Estimated by a model fitted to DFT

Task: estimate the ML-predicted HSE06 result for Ag migration by the interstitial mechanism in HfO2 in P21/c (monoclinic, charge 0).
Answer: migration barrier 2.12 eV

Task: estimate the ML-estimated HSE06 result for the hafnium–vacancy pair moving on the silicon sublattice in silicon carbide in P63mc, #186 (4H, net charge 0).
Answer: migration barrier 5.87 eV